Rough figures, taken from calculations and perturbed at random

Sc on Hf's site in HfO2 (Pca21) was studied in approximate HSE06, where its transition level above valence band (0/-1) equals 0.75 eV.
Si incorporated on the Ge sublattice next to Hf incorporated on the Ge sublattice in alpha-quartz GeO2 was studied in approximate HSE06, where its binding energy (positive if they attract) (Hf_Ge(0) + Si_Ge(0) → Hf_Ge–Si_Ge(0)) equals -0.03 eV.
Within approximate HSE06, Ga on Al's site next to N on O's site in α-Al2O3 (R-3c) (remark: Ga_Al–N_O(+4) may not be converged; N_O(+4) may not be converged) is found to have a binding energy (positive if they attract) (Fermi level at the valence band's top) of -0.06 eV.
Within approximate HSE06, Ta incorporated on the Sn sublattice next to Sb incorporated on the Sn sublattice in cassiterite (SnO2) is found to have a binding energy (positive if they attract) (Sb_Sn(+1) + Ta_Sn(+1) → Sb_Sn–Ta_Sn(+2)) of -0.72 eV.
A Si-site vacancy in zircon (ZrSiO4) was studied in approximate HSE06 (remark: the host may rearrange around v_Si(-1); v_Si can rearrange into a lower defect), where its transition level below conduction band (-1/-4) equals 3.7 eV.
The H interstitial next to the H interstitial in cuprite Cu2O was studied in approximate HSE06, where its transition level below conduction band (+1/0) equals 1.96 eV.
C_{i} migration in fluorite-type NiSi2 (Fm-3m) was studied in approximate r2SCAN, where its migration barrier (in all three dimensions) equals 0.59 eV.
Within approximate HSE06, a N-site vacancy next to Fe incorporated on the Ga sublattice in GaN is found to have a binding energy (positive if they attract) (Fe_Ga(0) + v_N(+3) → Fe_Ga–v_N(+3)) of -0.02 eV.
Hf on Si's site next to interstitial Cu in α-quartz SiO2 (P3221) was studied in approximate HSE06, where its binding energy (positive if they attract) (Fermi level at the valence band's top) equals 0.79 eV.
Within approximate HSE06, S incorporated on the O sublattice next to Ag incorporated on the Zn sublattice in ZnO is found to have a binding energy (positive if they attract) (Fermi level at the conduction band's bottom) of 0.3 eV.
Within approximate HSE06, the H interstitial next to a Ge vacancy in Ge is found to have a transition level above valence band (-2/-3) of 0.54 eV.
Within approximate HSE06, Be on Ga's site next to a vacancy of Ga in zinc-blende GaAs (F-43m) (remark: Be_Ga–v_Ga can rearrange into a lower defect; v_Ga can rearrange into a lower defect) is found to have a binding energy (positive if they attract) (Be_Ga(-1) + v_Ga(0) → Be_Ga–v_Ga(-1)) of 0.3 eV.
Ga incorporated on the Sn sublattice next to Ga incorporated on the Sn sublattice in α-SnO was studied in approximate HSE06, where its binding energy (positive if they attract) (Ga_Sn(+1) + Ga_Sn(+1) → Ga_Sn–Ga_Sn(+2)) equals 0.68 eV.
Within approximate HSE06, a Mg-site vacancy next to a Mg-site vacancy in MgO (remark: the host may rearrange around v_Mg–v_Mg(+1); a lower state of v_Mg–v_Mg(+1) may be missing) is found to have a binding energy (positive if they attract) (v_Mg(0) + v_Mg(+1) → v_Mg–v_Mg(+1)) of 1.29 eV.
A vacancy of O next to a vacancy of Si in Si2N2O (Cmc21) was studied in approximate HSE06 (remark: v_O–v_Si(-3) may not be converged; v_O–v_Si(-4) may not be converged), where its transition level above valence band (-3/-4) equals 5.94 eV.
Within approximate HSE06, a Ga-site vacancy next to S incorporated on the P sublattice in GaP is found to have a transition level below conduction band (0/-1) of 1.52 eV.
Y incorporated on the Zr sublattice next to Ge incorporated on the Zr sublattice in m-ZrO2 was studied in approximate HSE06 (remark: the host may rearrange around Ge_Zr–Y_Zr(+1); the host may rearrange around Y_Zr(+1)), where its binding energy (positive if they attract) (Fermi level at the host's own trapped hole's level) equals 0.18 eV.
The H interstitial next to Sn incorporated on the In sublattice in InP was studied in approximate HSE06, where its transition level above valence band (+2/0) equals 0.59 eV.
Mg incorporated on the Si sublattice next to Hf incorporated on the Si sublattice in beta-Si3N4 was studied in approximate HSE06 (remark: the host may rearrange around Hf_Si–Mg_Si(+1)), where its transition level above valence band (+1/0) equals -0.62 eV.
Within approximate HSE06, Sc incorporated on the Al sublattice next to Ca incorporated on the Al sublattice in AlN is found to have a binding energy (positive if they attract) (Fermi level at the valence band's top) of 0.25 eV.
Within approximate HSE06, the H interstitial next to Fe incorporated on the Ga sublattice in beta-Ga2O3 is found to have a binding energy (positive if they attract) (Fe_Ga(0) + H_i(+1) → Fe_Ga–H_i(+1)) of 0.32 eV.
Within approximate HSE06, Cl incorporated on the Te sublattice next to Al incorporated on the Zn sublattice in ZnTe (remark: the host may rearrange around Al_Zn–Cl_Te(0); Al_Zn–Cl_Te can rearrange into a lower defect) is found to have a transition level above valence band (+2/0) of 0.89 eV.
N on Se's site next to a vacancy of Se in zinc-blende ZnSe (F-43m) was studied in approximate HSE06, where its binding energy (positive if they attract) (N_Se(-1) + v_Se(+2) → N_Se–v_Se(+1)) equals 1.05 eV.
Within approximate HSE06, the H interstitial next to N incorporated on the S sublattice in 2H-MoS2 (P63/mmc) is found to have a binding energy (positive if they attract) (between neutral defects) of 3.65 eV.